Machine-learning estimates, not calculations

At the estimated r²SCAN+rVV10 level, BaTiO3(100) (Amm2) on InSb(100) (F-43m) shows a work of separation of 0.68 J/m².

At the estimated r²SCAN+rVV10 level, Fd-3m PrPt2(111) on Pnma BaCO3(001) (remark: this method failed a lab check: work of separation) shows a work of separation of 1.21 J/m².

At the estimated r²SCAN+rVV10 level, Ni2In3(01-11) (P-3m1) on MgPd(110) (Pm-3m) shows a work of separation of 2.01 J/m².

At the estimated r²SCAN+rVV10 level, Ru5Si3(100) (Pbam) on BaTiO3(100) (Amm2) (remark: this method failed a lab check: work of separation) shows a work of separation of 2.02 J/m².

At the estimated r²SCAN+rVV10 level, F-43m AlSb(111)A on Fm-3m SrCl2(111) shows a work of separation of 0.23 J/m².

According to estimated r²SCAN+rVV10, Au(111) (Fm-3m) on YH2(110) (Fm-3m) has a work of separation of 2.17 J/m².

According to estimated r²SCAN+rVV10, Cmcm NiB(110) on Amm2 BaTiO3(100) (remark: this method failed a lab check: work of separation) has a work of separation of 1.71 J/m².

At the estimated r²SCAN+rVV10 level, LiC(011) (Immm) on BaGeF6(10-10) (R-3m) shows a work of separation of 0.36 J/m².

According to estimated r²SCAN+rVV10, Cmcm ZrSi2(021) on P-3m1 Sb2Te(0001) has a work of separation of 0.87 J/m².

At the estimated r²SCAN+rVV10 level, IrSi(010) (Pnma) on Rh(111) (Fm-3m) shows a work of separation of 4.32 J/m².

According to estimated r²SCAN+rVV10, Cu2CdSiS4(110) (Pmn21) on K2PtCl4(111) (P4/mmm) has a work of separation of 0.25 J/m².

At the estimated r²SCAN+rVV10 level, Ta(111) (Im-3m) on Hf5Si3(0001) (P63/mcm) shows a work of separation of 5.14 J/m².

According to estimated r²SCAN+rVV10, P63/mmc Tl(10-11) on Pm-3m YbHg(110) has a work of separation of 1.35 J/m².

At the estimated r²SCAN+rVV10 level, Y5Ge3(0001) (P63/mcm) on SiO2(101) (P41212) (remark: this method failed a lab check: work of separation) shows a work of separation of 3.3 J/m².

According to estimated r²SCAN+rVV10, Sr3As4(010) (Fdd2) on HfO2(111) (Fm-3m) has a work of separation of 0.7 J/m².

At the estimated r²SCAN+rVV10 level, CrO2(100) (P42/mnm) on Te(10-10) (P3121) (remark: this method failed a lab check: work of separation) shows a work of separation of 0.58 J/m².

According to estimated r²SCAN+rVV10, Fm-3m GeTe(110) on R-3m B(11-20) has a work of separation of 2.16 J/m².

According to estimated r²SCAN+rVV10, Pd13Te3(111) (Fd-3m) on TlSbTe2(01-12) (R-3m) (remark: this method failed a lab check: work of separation) has a work of separation of 2.12 J/m².

At the estimated r²SCAN+rVV10 level, TaO2(110) (P42/mnm) on TaTe2(20-1) (C2/m) shows a work of separation of 0.57 J/m².

According to estimated r²SCAN+rVV10, Pd3S(110) (Cmcm) on MnIr(110) (P4/mmm) has a work of separation of 3.33 J/m².

According to estimated r²SCAN+rVV10, P6/mmm SrAg5(0001) on Im-3m Na(110) has a work of separation of 1.15 J/m².

At the estimated r²SCAN+rVV10 level, MnGa(001) (P4/mmm) on YPt2(111) (Fd-3m) shows a work of separation of 3.74 J/m².

At the estimated r²SCAN+rVV10 level, Fd-3m Ge(100) on Pm-3m BaSnO3(110) shows a work of separation of 1.59 J/m².

According to estimated r²SCAN+rVV10, P63/mmc Na3P(0001) on P-3m1 SrMg2As2(0001) has a work of separation of 0.75 J/m².

According to estimated r²SCAN+rVV10, V3Ge(110) (Pm-3n) on In2Si2O7(110) (C2/m) (remark: this method failed a lab check: work of separation) has a work of separation of 2.96 J/m².

According to estimated r²SCAN+rVV10, Al3Sc(111) on ZrO2(110) (polar orthorhombic hafnia structure) (remark: this method failed a lab check: a work of adhesion's change between two substrates) has a work of separation of 1.54 J/m².

According to estimated r²SCAN+rVV10, R-3m BaSiF6(11-20) on P63mc PbI2(0001) has a work of separation of 0.18 J/m².

According to estimated r²SCAN+rVV10, P21/c Co2Al9(001) on Pm-3m BaZrO3(110) (remark: this method failed a lab check: work of separation) has a work of separation of 1.57 J/m².

At the estimated r²SCAN+rVV10 level, Ir(001) on ScB2(10−11) (aluminium diboride structure) (remark: this method has passed no lab check, and failed one on pairs that react) shows a work of separation of 4.74 J/m².

According to estimated r²SCAN+rVV10, Au(001) on LiF(110) (rock salt structure) (remark: this method failed a lab check: a work of adhesion's change between two substrates) has a work of separation of 0.5 J/m².

At the estimated r²SCAN+rVV10 level, R-3m NaHoS2(10-14) on Fm-3m TbN(100) shows a work of separation of 0.96 J/m².

According to estimated r²SCAN+rVV10, BN(0001) (P63/mmc) on KNdTe2(10-11) (R-3m) has a work of separation of 0.23 J/m².